Estimates for ideal, clean interfaces

formula, method, work of separation [J/m²]
zirconium disilicide (010) [Cmcm]/LaRu2 (110) [Fd-3m] interface, ML-r2SCAN+rVV10, 4.79
Fm-3m KCl(110) on C2/m As2Te3(201), ML-r2SCAN+rVV10, 0.2